Within ML-r2SCAN with hybrid band edges, the interface between Sr0.6Si0.4O1.02N0.25 and 4H-SiC (remark: a learned potential made the glass; this method failed a lab check) is found to have an electron barrier height of 0.67 eV.
Within ML-DFT (r2SCAN), a neutral carbon vacancy defect (VC) in Al2Ru2La2C (space group C2/m, No. 12) (carbon chemical potential at its upper limit) is found to have a formation energy E_f of 1.71 eV.